Estimates for ideal, clean interfaces

ML-r2SCAN+rVV10 predicts that Pnma Cs2S(100) on Fd-3m Si(100) has a work of interfacial separation of 0.88 J m⁻².

ML-r2SCAN+rVV10 predicts that trigonal MgO2H2(0001) covered by cubic YH2(111) (remark: this method failed a lab check: work of separation) has a work of interfacial separation of 0.36 J m⁻².

ML-r2SCAN+rVV10 predicts that orthorhombic SrHfO3(010) covered by cubic CsBr(100) has a work of interfacial separation of 0.4 J m⁻².

ML-r2SCAN+rVV10 gives cubic Cu3TaSe4(110) covered by cubic ScAl3(110) (remark: this method failed a lab check: work of separation) a work of interfacial separation of 1.59 J m⁻².

ML-r2SCAN+rVV10 gives hexagonal WC(10-10) covered by cubic FeNi3(100) a work of interfacial separation of 5.09 J m⁻².

ML-r2SCAN+rVV10 gives cubic LuPd(110) covered by hexagonal TaB2(10-11) a work of interfacial separation of 2.92 J m⁻².

ML-r2SCAN+rVV10 gives trigonal Hf2N2S(01-11) covered by cubic HfRu(100) (remark: this method failed a lab check: work of separation) a work of interfacial separation of 2.43 J m⁻².

ML-r2SCAN+rVV10 predicts that cubic ScPt3(100) covered by D03 LaMg3(100) has a work of interfacial separation of 3.65 J m⁻².

ML-r2SCAN+rVV10 gives tetragonal Ba2CaWO6(110) covered by orthorhombic Pb2OClF(111) a work of interfacial separation of 0.83 J m⁻².

ML-r2SCAN+rVV10 predicts that face-centered cubic Al(110) covered by antifluorite Rh2P(110) has a work of interfacial separation of 3.32 J m⁻².

ML-r2SCAN+rVV10 gives Ce(001) on PbWO4(001) (scheelite structure) (remark: this method failed a lab check: a work of adhesion's change between two substrates) a work of separation (WoS) of 1.76 J m⁻².

ML-r2SCAN+rVV10 gives face-centered cubic Pt(111) covered by trigonal HfTe2(0001) a work of interfacial separation of 1.23 J m⁻².

ML-r2SCAN+rVV10 gives cubic BaF2(110) covered by cubic CoSi2(110) (remark: this method failed a lab check: work of separation) a work of interfacial separation of 0.52 J m⁻².

ML-r2SCAN+rVV10 gives cubic Ir(111) covered by pyrite-type PdSb2(111) a work of interfacial separation of 2.97 J m⁻².

ML-r2SCAN+rVV10 gives orthorhombic CaSO4(100) covered by tetragonal Sr3SiO5(101) a work of interfacial separation of 1.08 J m⁻².

ML-r2SCAN+rVV10 gives inverse perovskite Ti3AlN(110) covered by cubic FeCo(110) a work of interfacial separation of 4.69 J m⁻².

ML-r2SCAN+rVV10 gives P4/mmm K2PtCl4(001) on Fm-3m Rb2SnCl6(100) a work of interfacial separation of 0.55 J m⁻².

ML-r2SCAN+rVV10 predicts that body-centered cubic Li(110) covered by orthorhombic V6Si5(110) has a work of interfacial separation of 2.18 J m⁻².

ML-r2SCAN+rVV10 predicts that rhombohedral KLaO2(0001) covered by monoclinic ZrTe3(001) (remark: this method failed a lab check: work of separation) has a work of interfacial separation of 0.35 J m⁻².

ML-r2SCAN+rVV10 gives rock-salt NbN(100) covered by hexagonal AlB2(0001) a work of interfacial separation of 2.8 J m⁻².

ML-r2SCAN+rVV10 gives Fm-3m CaF2(110) on R-3m Ba2NF(01-12) a work of interfacial separation of 0.47 J m⁻².

ML-r2SCAN+rVV10 predicts that tetragonal SnO2(100) covered by orthorhombic Nb2C(100) (remark: this method failed a lab check: work of separation) has a work of interfacial separation of 4.03 J m⁻².

ML-r2SCAN+rVV10 predicts that hexagonal PtSn(10-10) covered by anti-ThCr2Si2-type La2BiO2(103) has a work of interfacial separation of 1.02 J m⁻².

ML-r2SCAN+rVV10 gives orthorhombic BaBr2(100) covered by face-centered cubic Al(100) (remark: this method failed a lab check: work of separation) a work of interfacial separation of 0.28 J m⁻².